Crystal & Symmetry & Theory & Result \\
\hline
AlRa$_{2}$O$_{3}$Br & P2$_{1}$ & ML-DFT-r2SCAN & polaron effective mass m*$_{p}$ (electron) 0.67 m_e \\
CuRh$_{4}$Ca$_{2}$As$_{3}$ & P$\bar{4}$m2 & ML-DFT-r2SCAN & interband ε$_{2}$ at 1.25 eV 27.5 \\